| formula | symmetry | theory | remark | spin polarisation of current [%] |
|---|---|---|---|---|
| Al6MoTe2 | P-62m, hexagonal | ML-r2SCAN | - | 8 |
| Zr2V3Au | Amm2, orthorhombic | ML-r2SCAN | - | 2 |
| CrMg6Ga5 | Immm, orthorhombic | ML-r2SCAN | - | 14 |
| Cd2NiFeO6 | C2/m, monoclinic | ML-r2SCAN+U | - | 100 |
| Y12Sc6AlGa2Cu15 | P-42m, tetragonal | ML-r2SCAN | - | -7 |
| Ga4Mn3In | P4/mmm, tetragonal | ML-r2SCAN | - | 28 |
| Tm3Ir11B4 | C2, monoclinic | ML-r2SCAN | 4f moments left out | 3 |
| Au3CrTe4 | R32 | ML-r2SCAN | - | 5 |
| Ti2Ni3Zn | Cmme, orthorhombic | ML-r2SCAN | - | 5 |
| La2YCu | Pnma | ML-r2SCAN | - | 2 |
| Ru3Sc4 | R-3m, rhombohedral | ML-r2SCAN | - | 1 |
| CaLa2Sc5Ir4Pt | Amm2, orthorhombic | ML-r2SCAN | - | 5 |